Estimated by a model fitted to DFT

Calculations on Al on the Hf sublattice and the Mn interstitial on neighbouring sites in polar orthorhombic HfO2 (space group Pca21) with estimated HSE06 yield a binding energy in the neutral charge state of 3.69 eV.